crystal  symmetry  method  predicted electronic band gap [eV]
BiHg3Li8S12  P-4m2  ML-r2SCAN  0.00
MoNb3S7Se  R3m  ML-r2SCAN+rVV10  0.00
GeMn5Se8  F-43m  ML-r2SCAN  0.00
CrNa3O6Yb2  C2/m  ML-r2SCAN+U  1.02